Crystal & Symmetry & Theory & E$_{f}$ [eV atom⁻¹] \\
\hline
YCa$_{2}$SrS$_{4}$ & P2/m & ML-HSE06 hybrid DFT & -2.26 \\